Rough figures, taken from calculations and perturbed at random.

For a Ta-for-Hf substitution neighboring an In-for-Hf substitution in monoclinic hafnium(IV) oxide (P2$_{1}$/c), the acceptor ionization energy (−/0) expected from approximate DFT-r2SCAN is 4.19 eV.
The approximate DFT-HSE06 data give the trap level E$_{t}$ − E$_{v}$ (3−/−) for an Y-for-Zr substitution neighboring a Mg-for-Zr substitution in monoclinic zirconium(IV) oxide as 1.64 eV.
When a Zn-for-Al substitution neighboring a C-for-Al substitution in alpha-aluminum(III) oxide is treated with approximate DFT-r2SCAN, the trap level E$_{t}$ − E$_{v}$ (0/+) is about 1.0 eV.
The trap level E$_{t}$ − E$_{v}$ (3+/5+) for a Sc-for-Hf substitution neighboring a S-for-O substitution in baddeleyite-type hafnium(IV) oxide (remark: S_O–Sc_Hf(+5) may not be converged; a level of S_O–Sc_Hf may be missing), according to approximate PBE0, is 1.66 eV.
As for a vacancy of As next to interstitial H in cubic BAs (F-43m) (remark: v_As–H_i(0) can rearrange into a lower defect; v_As–H_i(-1) can rearrange into a lower defect; v_As–H_i can rearrange into a lower defect), the acceptor ionization energy (−/0) with approximate DFT-r2SCAN comes out at 0.3 eV.
Checked the approximate DFT-HSE06 trap level E$_{t}$ − E$_{v}$ (−/+) for a S vacancy neighboring a Na-for-Zn substitution in zinc blende ZnS and got about 1.3 eV.
Method: approximate DFT-HSE06; property: trap level E$_{t}$ − E$_{v}$ (3−/−); structure: an Al vacancy neighboring an Y-for-Al substitution in alpha-aluminum(III) oxide (remark: Y_Al–v_Al can rearrange into a lower defect); value: about 1.47 eV.
System: a Si-for-Hf substitution neighboring an In-for-Hf substitution in monoclinic hafnium(IV) oxide (P2$_{1}$/c); functional: approximate DFT-r2SCAN; acceptor ionization energy (−/0): 0.59 eV.
The table lists the approximate DFT-r2SCAN trap level E$_{t}$ − E$_{v}$ (3−/2−) for an oxygen–aluminum divacancy in θ-aluminum(III) oxide (C2/m) as about 4.68 eV.
In approximate DFT-r2SCAN, the trap level E$_{t}$ − E$_{v}$ (3−/2−) associated with Mg on Hf's site next to Ti on Hf's site in HfZrO4 (Pc, an ordered alloy) is 3.62 eV.
Checked the approximate DFT-r2SCAN trap level E$_{t}$ − E$_{v}$ (3+/4+) for F on O's site next to N on O's site in InGaZnO4 (P2/m, an ordered alloy) (remark: F_O–N_O(+4) may not be converged) and got about -0.57 eV.
Modelling a H interstitial neighboring an O vacancy in hafnium(IV) oxide (Pca2$_{1}$) with approximate DFT-HSE06, one finds that the trap level E$_{t}$ − E$_{v}$ (3−/−) is 6.05 eV.
We report the approximate DFT-HSE06 trap level E$_{t}$ − E$_{v}$ (2−/−) for a Cl-for-O substitution neighboring a C-for-O substitution in m-zirconium(IV) oxide (remark: a level of C_O–Cl_O may be missing) as about 5.0 eV.
For a system consisting of a Mn-for-Ga substitution neighboring a Cd-for-Ga substitution in wurtzite gallium mononitride (P6$_{3}$mc), the approximate DFT-HSE06 trap level E$_{t}$ − E$_{v}$ (0/+) is 0.87 eV.
With the approximate DFT-HSE06 functional, the trap level E$_{t}$ − E$_{v}$ (−/+) for F on C's site next to Mg on Si's site in 4H-SiC (P63mc) works out to 1.9 eV.
Question: For a W vacancy neighboring an O-for-S substitution in 2H-tungsten(IV) sulfide, what is the trap level E$_{t}$ − E$_{v}$ (2−/−) in approximate DFT-r2SCAN? Answer: 0.97 eV.
Here the trap level E$_{t}$ − E$_{v}$ (+/2+) for a Cu interstitial in sapphire (aluminum(III) oxide) is given by approximate DFT-HSE06 as about 3.0 eV.
